# Approximate values from a learned model

## strontium oxide SrO2 (C2/c, no. 15), iodine atom occupying an oxygen lattice site (I_O)
ML-HSE06 hybrid DFT results
remark: further charges may be stable
ε(+/0) − E_v: 1.89 eV

## tin selenide SnSe (Pnma, no. 62), antimony atom occupying a tin lattice site (Sb_Sn)
ML-DD-RSH-CAM results
remark: further charges may be stable
ε(+/0) − E_v: 0.98 eV

## Ag2BeGeS4 (I-4), Bi on Ge's site
ML-HSE06 hybrid DFT results
remark: further charges may be stable
ε(+/0) − E_v: 1.07 eV

## Ba3Ti2O7 (Fmm2), Co on Ti's site
ML-HSE06 hybrid DFT results
remark: further charges may be stable
ε(+/0) − E_v: 0.45 eV

## SiS2 (I-42d), Cl on S's site
ML-HSE06 hybrid DFT results
remark: further charges may be stable
ε(+/0) − E_v: 2.69 eV

## La3InO6 (Cmc21), Ni on In's site
ML-HSE06 hybrid DFT results
remark: further charges may be stable
ε(+/0) − E_v: 0.55 eV

## AgCd2AlO4 (I-42m), Y on Cd's site
ML-r²SCAN with HSE06 band edges results
remark: further charges may be stable
ε(+/0) − E_v: 1.32 eV

## zinc oxide ZnO (R3m, no. 160), oxygen self-interstitial (O_i)
ML-HSE06 hybrid DFT results
remark: further charges may be stable
ε(+/0) − E_v: 0.57 eV

## lanthanum zinc aluminum sulfide La3ZnAlS7 (P63, no. 173), indium atom occupying a zinc lattice site (In_Zn)
ML-HSE06 hybrid DFT results
remark: further charges may be stable
ε(+/0) − E_v: 2.33 eV

## iron vanadium tungsten selenide FeVW4Se12 (Pm, no. 6), rhenium atom occupying a tungsten lattice site (Re_W)
ML-r²SCAN with HSE06 band edges results
remark: further charges may be stable
ε(+/0) − E_v: 0.63 eV

## MgIn2SnP4 (I-42m), In vacancy
ML-HSE06 hybrid DFT results
remark: further charges may be stable
ε(+/0) − E_v: 1.32 eV

## TlCuMnSe2 (I-4m2), Ge on Cu's site
ML-HSE06 hybrid DFT results
remark: further charges may be stable
ε(+/0) − E_v: 1.35 eV

## CdGaAsP2 (I-42m, no. 121), arsenic-on-gallium antisite defect (As_Ga)
ML-HSE06 hybrid DFT results
remark: further charges may be stable
ε(+/0) − E_v: 0.68 eV

## Ba2Bi2O7 (Imma), interstitial H
ML-r²SCAN with HSE06 band edges results
remark: further charges may be stable
ε(+/0) − E_v: 1.41 eV

## Cd2OS (P3m1, no. 156), chromium atom occupying a cadmium lattice site (Cr_Cd)
ML-HSE06 hybrid DFT results
remark: further charges may be stable
ε(+/0) − E_v: 1.05 eV

## NaNb3O8 (Ibam), interstitial O
ML-HSE06 hybrid DFT results
remark: further charges may be stable
ε(+/0) − E_v: 1.52 eV

## CsOH·3H2O (P21/c, no. 14), yttrium atom occupying a cesium lattice site (Y_Cs)
ML-HSE06 hybrid DFT results
remark: further charges may be stable
ε(+/0) − E_v: 5.84 eV

## titanium platinum ruthenium silicide Ti2Pt2RuSi (Pm, no. 6), missing ruthenium atom (V_Ru)
ML-HSE06 hybrid DFT results
remark: further charges may be stable
ε(+/0) − E_v: 0.72 eV

## potassium terbium cadmium selenide KTbCdSe3 (Cmcm, no. 63), iron atom occupying a cadmium lattice site (Fe_Cd)
ML-HSE06 hybrid DFT results
remark: further charges may be stable; 4f levels left out
ε(+/0) − E_v: 0.63 eV

## AgCd2AlTe4 (I-42m), Si on Al's site
ML-DD-RSH-CAM results
remark: further charges may be stable
ε(+/0) − E_v: 1.84 eV

## Ca3Cu2Zn2As4 (P-3m1), Ni on Ca's site
ML-r²SCAN with HSE06 band edges results
remark: further charges may be stable
ε(+/0) − E_v: 0.01 eV

## ordered MgSe0.5S0.5 (P3m1, no. 156), fluorine atom occupying a sulfur lattice site (F_S)
ML-r²SCAN with HSE06 band edges results
remark: further charges may be stable
ε(+/0) − E_v: 3.12 eV

## PrOBr (P4/nmm), Zr on Pr's site
ML-HSE06 hybrid DFT results
remark: further charges may be stable; 4f levels left out
ε(+/0) − E_v: 4.08 eV

## ordered Cd0.5Zn0.5Se (P-4m2, no. 115), palladium atom occupying a cadmium lattice site (Pd_Cd)
ML-HSE06 hybrid DFT results
remark: further charges may be stable
ε(+/0) − E_v: 0.13 eV